Estimated by a model fitted to DFT

When the N_O-Ti_La pair in hexagonal La2O3 is calculated with ML-predicted HSE06 (remark: shallow levels aren't counted), the ε(+4/+3) − E_V is 1.7 eV.